Compound & Symmetry & Functional & Largest shear d [pC/N] \\
\hline
Zn$_{4}$CdS$_{5}$ & P3m1, No. 156 & ML-r2SCAN+rVV10 and r2SCAN & 7 \\
TaBi$_{2}$YBa$_{4}$O$_{12}$ & R3, No. 146 & ML-r2SCAN & 13 \\
In4TiSe2S6 & R3m & ML-r2SCAN & 7 \\
VPbCsSe$_{4}$ & P2$_{1}$2$_{1}$2$_{1}$, No. 19 & ML-r2SCAN+rVV10 and r2SCAN & 17 \\
Zn$_{4}$Mn$_{4}$TeS$_{7}$ & P2$_{1}$, No. 4 & ML-r2SCAN+rVV10 and r2SCAN & 5 \\
La$_{4}$K$_{5}$Si$_{4}$O$_{16}$F & I$\bar{4}$, No. 82 & ML-r2SCAN & 3.0 \\
KAsSe$_{2}$ & Cc, No. 9 & ML-r2SCAN+rVV10 and r2SCAN & 14 \\
GaCdOP & Pca2$_{1}$, No. 29 & ML-r2SCAN & 12 \\
SmRbGeS$_{4}$ & P2$_{1}$2$_{1}$2$_{1}$, No. 19 & ML-r2SCAN+rVV10 and r2SCAN & 2.5 \\
Al3Bi5O12 & I-43m & ML-r2SCAN and HSE06 & 5 \\
In$_{2}$ZnS$_{2}$Se$_{2}$ & C2, No. 5 & ML-r2SCAN+rVV10 and r2SCAN & 10 \\
NbSBr & R3m, No. 160 & ML-r2SCAN+rVV10 and HSE06 & 2.8 \\
Bi$_{2}$Ca$_{4}$S & I$\bar{4}$2d, No. 122 & ML-r2SCAN+rVV10 and r2SCAN & 17 \\
W$_{12}$Al$_{7}$AuO$_{48}$ & P1, No. 1 & ML-r2SCAN and PBEsol & 6 \\
ZnCd$_{2}$Te$_{3}$ & Cc, No. 9 & ML-r2SCAN & 2.6 \\
WCdAl$_{2}$SeS$_{5}$ & Cc, No. 9 & ML-r2SCAN+rVV10 and r2SCAN & 8 \\
ZnNa$_{2}$GeO$_{4}$ & Pc, No. 7 & ML-r2SCAN & 26 \\
MnFeAsO6 & P42nm & ML-r2SCAN+U and HSE06 & 1.4 \\
AlGaNa$_{2}$S$_{4}$ & R3, No. 146 & ML-r2SCAN & 32 \\
Sr$_{3}$MgGe$_{2}$ & Pmc2$_{1}$, No. 26 & ML-r2SCAN & 11 \\
Al$_{4}$C$_{2}$SeS & I$\bar{4}$, No. 82 & ML-r2SCAN & 2.1 \\
Tb$_{3}$WO$_{9}$B & P6$_{3}$, No. 173 & ML-r2SCAN & 8 \\
TaOBr$_{3}$ & P2$_{1}$2$_{1}$2$_{1}$, No. 19 & ML-r2SCAN & 4 \\
RbSnPbF6 & P3 & ML-r2SCAN+rVV10 and r2SCAN & 64 \\